# Estimates from a network trained on simulations for real and hypothetical materials

GaN/a-Ca0.5P0.5O1.5N0.17 interface / ML-r2SCAN with hybrid band edges (remark: a learned potential made the glass; this method failed a lab check) / conduction band discontinuity (Ca0.5P0.5O1.5N0.17 minus GaN): 3.31 eV
GaN/a-BLaO3 interface / ML-r2SCAN with hybrid band edges (remark: a learned potential made the glass; this method failed a lab check) / conduction band discontinuity (BLaO3 minus GaN): 2.64 eV
GaN/a-Ga2Ge2O7 interface / ML-r2SCAN with hybrid band edges (remark: a learned potential made the glass; this method failed a lab check) / conduction band discontinuity (Ga2Ge2O7 minus GaN): 0.75 eV
amorphous Sr0.9P0.1O1.15 on Si / ML-r2SCAN with hybrid band edges (remark: a learned potential made the glass; this method failed a lab check) / conduction band discontinuity (Sr0.9P0.1O1.15 minus Si): 1.13 eV
GaN/a-Ge0.6Ga0.4O1.8 interface / ML-r2SCAN with hybrid band edges (remark: a learned potential made the glass; this method failed a lab check) / conduction band discontinuity (Ge0.6Ga0.4O1.8 minus GaN): 0.82 eV
Ga2AsSb/a-Nb0.9In0.1O2.4 interface / ML-r2SCAN with hybrid band edges (remark: a learned potential made the glass; this method failed a lab check) / conduction band discontinuity (Nb0.9In0.1O2.4 minus Ga2AsSb): 0.98 eV
GaAs/a-GeO1.71N0.19 interface / ML-r2SCAN with hybrid band edges (remark: a learned potential made the glass; this method failed a lab check) / conduction band discontinuity (Ge1O1.71N0.19 minus GaAs): 0.68 eV
amorphous SiAlO4 on Ge / ML-r2SCAN with hybrid band edges (remark: a learned potential made the glass; this method failed a lab check) / conduction band discontinuity (SiAlO4 minus Ge): 4.03 eV
4H-SiC/a-InO0.91N0.39 interface / ML-r2SCAN with hybrid band edges (remark: a learned potential made the glass; this method failed a lab check) / conduction band discontinuity (In1O0.91N0.39 minus 4H-SiC): -1.85 eV
InSb/a-Si0.9Ho0.1O1.95 interface / ML-r2SCAN with hybrid band edges (remark: a learned potential made the glass; this method failed a lab check; 4f levels left out) / conduction band discontinuity (Si0.9Ho0.1O1.95 minus InSb): 4.68 eV
SiGe/a-Sr0.7Ge0.3O1.3 interface / ML-r2SCAN with hybrid band edges (remark: a learned potential made the glass; this method failed a lab check) / conduction band discontinuity (Sr0.7Ge0.3O1.3 minus SiGe): 1.42 eV
1L-MoS2/a-Sc2Hf2O7 interface / ML-r2SCAN with hybrid band edges (remark: a learned potential made the glass; this method failed a lab check) / conduction band discontinuity (Sc2Hf2O7 minus MoS2): 2.57 eV
GaN/a-Ga0.9La0.1O1.5 interface / ML-r2SCAN with hybrid band edges (remark: a learned potential made the glass; this method failed a lab check) / conduction band discontinuity (Ga0.9La0.1O1.5 minus GaN): 0.60 eV
4H-SiC/a-Lu0.7Si0.3ON0.43 interface / ML-r2SCAN with hybrid band edges (remark: a learned potential made the glass; this method failed a lab check) / conduction band discontinuity (Lu0.7Si0.3O1N0.43 minus 4H-SiC): 0.63 eV
GaN/a-La0.6B0.4O1.5 interface / ML-r2SCAN with hybrid band edges (remark: a learned potential made the glass; this method failed a lab check) / conduction band discontinuity (La0.6B0.4O1.5 minus GaN): 2.39 eV
GaN/a-Sn0.8Er0.2O1.9 interface / ML-r2SCAN with hybrid band edges (remark: a learned potential made the glass; this method failed a lab check; 4f levels left out) / conduction band discontinuity (Sn0.8Er0.2O1.9 minus GaN): -0.85 eV